Neural-network predictions for known or invented materials (not calculations):

With ML-r²SCAN+rVV10, we obtain for monoclinic Ba₃Sn₂₁Te₁₆Se₈ in Cc, no. 9 a direction-averaged phonon thermal conductivity of the isotopically pure crystal at room temperature from the Boltzmann transport equation with r2SCAN of 0.43 W/m·K.
Calculations on trigonal calcium magnesium sulfide (CaMg₂S₃) in P-3m1, no. 164 with ML-r²SCAN yield a me* of 0.49 m_e.